Machine-learning estimates for materials that may not exist (not first-principles results):

With ML-r2SCAN meta-GGA, we obtain for La2Mg3Ir4 (Cmce, no. 64) a highest plasma frequency of 2.6 eV. Calculations on AgAu5Cu2 (P1, no. 1) with ML-r2SCAN meta-GGA yield a unscreened plasma energy of free electrons of 7.7 eV. With ML-r2SCAN meta-GGA, we obtain for Ba2CaTiO6 (P2_1/c, no. 14) (at 300 kelvin) a median free path (heat carriers) of 11 nm. Calculations on Y4AuPt3 (Pmm2, no. 25) with ML-r2SCAN meta-GGA yield a reflectance (650 nm) of 48 %.